## Cr<sub>3</sub>Ge on aluminum arsenide (001)
ML-r2SCAN results
interface energy: 1.88 J/m²

## monoclinic zinc(II) oxalate (ZnC<sub>2</sub>O<sub>4</sub>) in P2<sub>1</sub>/c, #14, v<sub>C</sub>
ML-r²SCAN with HSE06 band edges results
remark: further charges may be stable
transition level above valence band (0/-1): 2.80 eV

## Yb<sub>3</sub>Si<sub>5</sub> on O-terminated diamond(110)
ML-r2SCAN results
interface energy: -2.74 J/m²

## a-SiO<sub>2</sub>–B<sub>2</sub>O<sub>3</sub>–P<sub>2</sub>O<sub>5</sub> (79.5 mol% SiO<sub>2</sub>, 17.5 mol% B<sub>2</sub>O<sub>3</sub>, 3 mol% P<sub>2</sub>O<sub>5</sub>)
ML-r2SCAN results
remark: a learned potential made the glass
static dielectric constant: 3.69

## amorphous La0.8Si0.2O1.6 on monolayer WS2
ML-r²SCAN with hybrid band edges results
remark: a learned potential made the glass; this method failed a lab check
electron barrier: 3.45 eV

## monoclinic KCdAlP<sub>2</sub> in P2/m, #10, Ce<sub>K</sub>
ML-r²SCAN+rVV10 with HSE06 band edges results
remark: further charges may be stable
transition level above valence band (+1/0): 1.58 eV

## junction between potassium tantalate and LaIn<sub>0.25</sub>Lu<sub>0.75</sub>O<sub>3</sub>, pseudomorphic on BaTiO<sub>3</sub>(001)
an ML model of a dielectric-dependent hybrid + SOC results
remark: this method failed a lab check
hole barrier from the first layer into the second: -0.50 eV

## monoclinic EuScN<sub>2</sub>O<sub>8</sub> in P2<sub>1</sub>/c, #14
ML-r2SCAN results
electronic permittivity by r2SCAN: 3.68